Calculated results with some random noise added

According to approximate HSE06, Si on In's site next to Zn on In's site in zinc-blende InP has an energy gain upon Si_In(+1) + Zn_In(-1) → Si_In–Zn_In(0) of 0.34 eV.